Estimates for ideal, clean interfaces

* P63/mmc Ta2GaC(0001) on R-3c LaAlO3(11-20): estimated r²SCAN+rVV10 (remark: this method failed a lab check: work of separation) work of separation per unit area 2.03 J m-2
* TiAl(101) on top of anti-CdI2-structured Ta2C(01−11): estimated r²SCAN+rVV10 (remark: this method has passed no lab check, and failed one on pairs that react) interface separation energy 3.86 J m-2
* ZrTe(10-10) on a CoGe(100) substrate: estimated r²SCAN+rVV10 work of separation per unit area 1.02 J m-2
* Ti2GaN(0001) on an ErMg(110) substrate: estimated r²SCAN+rVV10 work of separation per unit area 3.11 J m-2
* Zr5Ge3(10-10) on a RuAl(100) substrate: estimated r²SCAN+rVV10 work of separation per unit area 5.34 J m-2
* TaRuSb(110) on an InTaO4(110) substrate: estimated r²SCAN+rVV10 work of separation per unit area 1.86 J m-2
* YF3(010) on a Cu3TaS4(110) substrate: estimated r²SCAN+rVV10 work of separation per unit area 0.37 J m-2
* Pt(001) on top of tungsten carbide-structured MoC(10−10): estimated r²SCAN+rVV10 (remark: this method has passed no lab check, and failed one on pairs that react) interface separation energy 4.73 J m-2
* Pt2Si(101) on a HoHg(110) substrate: estimated r²SCAN+rVV10 work of separation per unit area 3.03 J m-2
* FeCo(110) on a Co2FeAl(111) substrate: estimated r²SCAN+rVV10 work of separation per unit area 4.55 J m-2
* LiPb(10-11) on a La2O2Te(103) substrate: estimated r²SCAN+rVV10 (remark: this method failed a lab check: work of separation) work of separation per unit area 0.86 J m-2
* Cmcm ZrSi(010) on F-43m BN(100): estimated r²SCAN+rVV10 (remark: this method failed a lab check: work of separation) work of separation per unit area 2.64 J m-2
* Sn(100) on top of rhombohedral oxyfluoride-structured YOF(0001): estimated r²SCAN+rVV10 (remark: this method failed a lab check: a work of adhesion's change between two substrates) interface separation energy 0.32 J m-2
* BaNbO3(110) on a TaP(101) substrate: estimated r²SCAN+rVV10 work of separation per unit area 1.44 J m-2
* YbHg(111) on a WSi2(110) substrate: estimated r²SCAN+rVV10 work of separation per unit area 2.35 J m-2
* P-3m1 MgI2(0001) on Fm-3m MgO(100): estimated r²SCAN+rVV10 work of separation per unit area 0.25 J m-2